Neural-network predictions (not simulated directly).

[ML-r²SCAN+rVV10] P12H14Cl4N2O2U (P-1): Young's modulus = 16 GPa
[ML-r²SCAN] oxygen (Cmce): Young's modulus = 26 GPa
[ML-r²SCAN] SrY3Ir (P21/m): Young's modulus = 45 GPa
[ML-r²SCAN+rVV10] Ag3InO4 (I-42m): Young's modulus = 38 GPa
[ML-r²SCAN] Sr2Zn5In (Cmcm): Young's modulus = 60 GPa
[ML-r²SCAN] Ag4In3Ge3O12(BH4) (P-43n): Young's modulus = 47 GPa
[ML-r²SCAN] K3Pd2 (C2/c): Young's modulus = 20 GPa
[ML-r²SCAN] MoTa2O7F (Cmmm): Young's modulus = 315 GPa
[ML-r²SCAN] TiAl8C7 (R-3m): Young's modulus = 315 GPa
[ML-r²SCAN+rVV10] Sn5Po3 (R-3m): Young's modulus = 57 GPa
[ML-PBEsol] Ti2WAsB (Cmcm): Young's modulus = 283 GPa
[ML-r²SCAN] CeIrGa (P-62m): Young's modulus = 115 GPa
[ML-r²SCAN+rVV10] ScTaSeS (P-4): Young's modulus = 174 GPa
[ML-r²SCAN+rVV10] Ir2Si3Te3 (R-3): Young's modulus = 197 GPa
[ML-r²SCAN+rVV10] CaBe5As4 (I41/a): Young's modulus = 120 GPa
[ML-r²SCAN] Ti5Ga (Cmmm): Young's modulus = 137 GPa
[ML-r²SCAN] CoPtZnGa (F-43m): Young's modulus = 152 GPa
[ML-r²SCAN] Sn5(PO4)4 (P-1): Young's modulus = 41 GPa
[ML-r²SCAN+rVV10] KTl2ScCl6 (R-3): Young's modulus = 22 GPa
[ML-r²SCAN] Ba4Te2Br3 (P-3m1): Young's modulus = 25 GPa
[ML-r²SCAN+rVV10] Sr2La2As3 (R-3m): Young's modulus = 42 GPa
[ML-r²SCAN+rVV10] manganese diphosphide (P6/mmm): Young's modulus = 226 GPa
[ML-r²SCAN] CuIrAs2 (I41/acd): Young's modulus = 123 GPa
[ML-r²SCAN] La2TbScP4 (P2/m): Young's modulus = 135 GPa